These calculated values have been blurred a little, so none is exact

{"compound": "alpha-Al2O3", "space_group": "R-3c", "system": "Mg on Al's site next to Si on Al's site", "method": "approximate HSE06", "transition level above valence band (0/-2) [eV]": 7.25}